1. CaZn15S16 in P3m1, (11-20) surface, from the bulk band edges: ML-DFT-HSE06 ionisation energy 6.5 eV
2. AlSi₂S(101̄2) slab in P3̄m1, from the bulk band edges: ML-DFT-r2SCAN ionisation energy 5.1 eV
3. Ga₈Si₇CO₂₈(100) slab in P1, from the bulk band edges: ML-DFT-HSE06 ionisation energy 9.5 eV
4. YMgScSe4 in Imma, (101) surface, from the bulk band edges: ML-DFT-HSE06 ionisation energy 5.3 eV
5. RbKS(100) slab in P4/nmm, from the bulk band edges: ML-r2SCAN+rVV10 ionisation energy 3.3 eV
6. Ag₂Sn(TeO₃)₂F₂(010) slab in Cmce, from the bulk band edges: ML-DFT-r2SCAN ionisation energy 5.3 eV
7. Bi₄Ti₃O₁₂(112) slab in P1̄, from the bulk band edges: ML-DFT-HSE06 ionisation energy 6.7 eV
8. SeGeF₆(100) slab in Fm3̄m, from the bulk band edges: ML-DFT-HSE06 ionisation energy 9.2 eV
9. Y₂US₅(110) slab in Pnma, from the bulk band edges: ML-DFT-r2SCAN ionisation energy 4.9 eV
10. ZnB₂O₄(311̄) slab in C2/c, from the bulk band edges: ML-DFT-HSE06 ionisation energy 8.6 eV
11. Mg₆TiO₈(100) slab in Fm3̄m, from the bulk band edges: ML-DFT-HSE06 ionisation energy 6.7 eV
12. SiC₃(103) slab in P4₂/nmc, from the bulk band edges: ML-DFT-HSE06 ionisation energy 5.9 eV
13. Sn₆ThO₈(110) slab in F4̄3m, from the bulk band edges: ML-DFT-r2SCAN ionisation energy 5.0 eV
14. C₄H₇NO₅(001) slab in P2₁2₁2₁, from the bulk band edges: ML-DFT-HSE06 ionisation energy 7.7 eV
15. CsSbS₂(001) slab in C2/c, from the bulk band edges: ML-r2SCAN+rVV10 ionisation energy 4.6 eV
16. LaAuO3 in R-3c, (10-14) surface, from the bulk band edges: ML-r2SCAN+U ionisation energy 5.8 eV
17. C₆H₁₁N₃O₃(001) slab in P2₁, from the bulk band edges: ML-DFT-HSE06 ionisation energy 6.8 eV
18. SnTeO₄(012) slab in Pnc2, from the bulk band edges: ML-r2SCAN+U ionisation energy 6.5 eV
19. Fe(ClO₃)₃(112̄0) slab in P6₃, from the bulk band edges: ML-DFT-HSE06 ionisation energy 9.8 eV
20. Ho2Cu(SO4)2(SeO3)2 in P-1, (001) surface, from the bulk band edges: ML-DFT-HSE06 (remark: 4f levels left out) ionisation energy 8.6 eV
21. ZnIn₂HfN₄(112̄3) slab in R3, from the bulk band edges: ML-DFT-HSE06 ionisation energy 5.4 eV
22. Mg₂SnO₄(110) slab in P4₁22, from the bulk band edges: ML-DFT-HSE06 ionisation energy 7.4 eV
23. LiScTeSe(101̄0) slab in P3m1, from the bulk band edges: ML-r2SCAN+rVV10 ionisation energy 5.3 eV
24. GeRe₂O₆(112̄0) slab in P3̄1m, from the bulk band edges: ML-r2SCAN+U ionisation energy 6.0 eV